Compound & Symmetry & Case & Functional & Remark & Result \\
\hline
Bi3 La2 Y1 & I4/mmm & - & ML-r2SCAN+rVV10 & - & states at Fermi level 0.098 per eV per atom \\
Ge3 In2 Ni4 P1 & I4mm & - & ML-DFT-r2SCAN & - & spin polarisation at Fermi level 2 % \\
As2 Ge1 Se3 & P63mc & - & ML-r2SCAN and r2SCAN+rVV10 & - & refractive index 4.22 \\
Nb7 O19 Y1 & P-6c2 & neutral niobium monovacancy (V_Nb), niobium-rich environment & ML-DFT-r2SCAN & - & unrelaxed formation energy 20.2 eV \\
In4 La2 Ni1 Pd1 & Amm2 & - & ML-DFT-r2SCAN & - & states at the Fermi level 0.543 per eV per atom \\
CoGa(110)/copper cadmium germanium sulfide (010) stack & - & - & ML-r2SCAN+rVV10 with HSE06 band edges & this method failed a lab check & hole barrier 1.08 eV \\
Ca2 F8 Hg1 Mg1 & Pmmm & - & ML-DFT-HSE06 & - & estimated least direct gap 5.25 eV \\
Ba3 Ca1 Ge2 O8 & P-3m1 & - & ML-DFT-r2SCAN & - & electron density of states mass 0.43 m_e \\
Pt1 Sc1 & Pm-3m & neutral scandium monovacancy (V_Sc) & ML-DFT-r2SCAN & - & change of the net moment by a vacancy -0.002 μB \\
NiGaB & P-6m2 & - & ML-DFT-r2SCAN & - & highest plasma frequency 6.78 eV \\
Sr4Hf4O11 & Pm & - & ML-DFT-r2SCAN & - & electronic polarisability 38.3 Å³ per formula unit \\
Ga1 La3 Mn1 S7 & P63 & - & ML-r2SCAN+rVV10 & - & mean sound speed 2.83 km/s \\